A fitted model's guesses (not simulated directly).

With ML-DFT-r2SCAN, we obtain for BaLaFe₅Pt₅ (P3m1) a rigidity modulus of 34.8 GPa.
Calculations on the (2 1 1) Sr₂Ru₃O₉ surface (I23) with ML-DFT-r2SCAN yield a fluorine adsorption energy calculated with the r²SCAN functional of -0.96 eV.
Calculations on Fe(110)/1L-BiOBr with ML-r2SCAN+rVV10 with HSE06 band edges (remark: this method failed a lab check) yield an n-SBH of -0.56 eV.
Calculations on Mg substituting for Al in ordered Ga₀.₇₅Al₀.₂₅Sb (P4̄3m) with ML-DD-RSH-CAM (remark: further charges may be stable) yield an acceptor ionization energy (0/-1) of 0.00 eV.
Calculations on amorphous Pd49Ti24Al15Nb12 oxide with ML-r2SCAN with HSE06's shift (remark: a learned potential made the glass; this method failed a lab check) yield a predicted Tauc gap of 3.52 eV.
Calculations on Ni₂TiO₅ (Pnma) with ML-r2SCAN and HSE06 yield a low-frequency dielectric constant of 15.9.
With ML-r2SCAN and r2SCAN+rVV10, we obtain for RbAg5Te2Se (P4/nbm) a low-frequency dielectric constant of 17.7.
Calculations on Sr₂CaAlO₄F (Fmmm) with ML-DFT-r2SCAN yield a me* of 0.47 m_e.